Machine-learning estimates, not calculations

When BN(0001) [P6₃/mmc] on top of BaAgP(11-20) [P6₃/mmc] is calculated with ML-estimated r2SCAN+rVV10, the ideal work of separation is 0.4 J m⁻².
When CuAu(101) on TaC(110) (rock salt structure) is calculated with ML-estimated r2SCAN+rVV10 (remark: this method has passed no lab check, and failed one on pairs that react), the ideal work of separation is 3.51 J m⁻².
We ran ML-estimated r2SCAN+rVV10 on Pm-3m HoHg(110) on Fm-3m LaH2(111) and found that its ideal work of separation is 1.53 J m⁻².
When PtSe₂(0001) [P-3m1] on top of GaP(111)B [F-43m] is calculated with ML-estimated r2SCAN+rVV10 (remark: this method failed a lab check: work of separation), the ideal work of separation is 0.52 J m⁻².
We ran ML-estimated r2SCAN+rVV10 on ScPd₃(111) [Pm-3m] on top of Pd₃Sn(100) [Pm-3m] and found that its ideal work of separation is 3.41 J m⁻².
When MgBr₂(0001) [P-3m1] on top of RuSi(100) [P2₁3] is calculated with ML-estimated r2SCAN+rVV10, the ideal work of separation is 0.42 J m⁻².
We ran ML-estimated r2SCAN+rVV10 on Al(100) [Fm-3m] on top of ScTe(10-13) [P6₃/mmc] and found that its ideal work of separation is 1.71 J m⁻².
We ran ML-estimated r2SCAN+rVV10 on P63/mmc MnSb(10-10) on I-42d CuGaTe2(110) (remark: this method failed a lab check: work of separation) and found that its ideal work of separation is 1.04 J m⁻².
We ran ML-estimated r2SCAN+rVV10 on the interface between Mo(110) and Ti-terminated Ti₂AlN(0001) (211 MAX structure) (remark: this method has passed no lab check, and failed one on pairs that react) and found that its ideal work of separation is 5.84 J m⁻².
When Li(110) on NaF(110) (rock salt structure) is calculated with ML-estimated r2SCAN+rVV10 (remark: this method failed a lab check: a work of adhesion's change between two substrates), the ideal work of separation is 0.81 J m⁻².
We ran ML-estimated r2SCAN+rVV10 on Mo₂C(010) [Pbcn] on top of ZrS₃(001) [P2₁/m] (remark: this method failed a lab check: work of separation) and found that its ideal work of separation is 2.01 J m⁻².
We ran ML-estimated r2SCAN+rVV10 on Ni₂Ge(100) [Pnma] on top of Ca₃V₂O₈(100) [C2/m] (remark: this method failed a lab check: work of separation) and found that its ideal work of separation is 0.97 J m⁻².
We ran ML-estimated r2SCAN+rVV10 on YCo₅(10-10) [P6/mmm] on top of LaCuO₂(01-12) [R-3m] (remark: this method failed a lab check: work of separation) and found that its ideal work of separation is 1.43 J m⁻².
When HfIr₃(110) [Pm-3m] on top of BaSiN₂(010) [Cmce] is calculated with ML-estimated r2SCAN+rVV10 (remark: this method failed a lab check: work of separation), the ideal work of separation is 1.29 J m⁻².
We ran ML-estimated r2SCAN+rVV10 on Nb₂AlC(0001) [P6₃/mmc] on top of Cu(111) [Fm-3m] and found that its ideal work of separation is 4.46 J m⁻².
When TmIn₃(110) [Pm-3m] on top of CuGaSe₂(110) [I-42d] is calculated with ML-estimated r2SCAN+rVV10 (remark: this method failed a lab check: work of separation), the ideal work of separation is 1.25 J m⁻².
When BaTiO₃(100) [P4mm] on top of CdTe(100) [F-43m] is calculated with ML-estimated r2SCAN+rVV10, the ideal work of separation is 0.58 J m⁻².
We ran ML-estimated r2SCAN+rVV10 on C(111) [Fd-3m] on top of InGaO₃(0001) [P6₃/mmc] and found that its ideal work of separation is 2.56 J m⁻².
When Rh(001) on Li2O(111) (antifluorite structure) is calculated with ML-estimated r2SCAN+rVV10 (remark: this method failed a lab check: a work of adhesion's change between two substrates), the ideal work of separation is 1.05 J m⁻².
When TiAl(001) [P4/mmm] on top of YP(100) [Fm-3m] is calculated with ML-estimated r2SCAN+rVV10, the ideal work of separation is 3.32 J m⁻².
We ran ML-estimated r2SCAN+rVV10 on CoSn(0001) [P6/mmm] on top of Pt₂Si₃(0001) [P6₃/mmc] and found that its ideal work of separation is 3.32 J m⁻².
When W₂C(010) [Pbcn] on top of InVO₄(010) [Cmcm] is calculated with ML-estimated r2SCAN+rVV10 (remark: this method failed a lab check: work of separation), the ideal work of separation is 2.62 J m⁻².
When HfC(100) [Fm-3m] on top of V₅Si₃(100) [I4/mcm] is calculated with ML-estimated r2SCAN+rVV10, the ideal work of separation is 4.88 J m⁻².
When Ir(111) [Fm-3m] on top of CoSi₂(111) [Fm-3m] is calculated with ML-estimated r2SCAN+rVV10, the ideal work of separation is 4.54 J m⁻².
When TaTe₄(100) [P4/mcc] on top of Rh(111) [Fm-3m] is calculated with ML-estimated r2SCAN+rVV10, the ideal work of separation is 1.64 J m⁻².
We ran ML-estimated r2SCAN+rVV10 on PtF₄(010) [Fdd2] on top of CdTe(111)B [F-43m] and found that its ideal work of separation is 1.06 J m⁻².
When NdHg(111) [Pm-3m] on top of HfRu(111) [Pm-3m] is calculated with ML-estimated r2SCAN+rVV10, the ideal work of separation is 3.3 J m⁻².
We ran ML-estimated r2SCAN+rVV10 on P6/mmm YSi2(11-20) on P6/mmm VB2(10-11) and found that its ideal work of separation is 2.15 J m⁻².
When I4/mcm CoSn2(110) on P63/mmc Co(10-11) is calculated with ML-estimated r2SCAN+rVV10, the ideal work of separation is 2.96 J m⁻².
When Im-3m Fe(110) on Cmcm BaPd(010) is calculated with ML-estimated r2SCAN+rVV10, the ideal work of separation is 1.47 J m⁻².
We ran ML-estimated r2SCAN+rVV10 on KAlF₄(001) [P4/mbm] on top of Ba₃SiO₅(001) [I4/mcm] and found that its ideal work of separation is 0.87 J m⁻².
When TeO₂(100) [P4₁2₁2] on top of SrAgP(10-10) [P6₃/mmc] is calculated with ML-estimated r2SCAN+rVV10, the ideal work of separation is 0.84 J m⁻².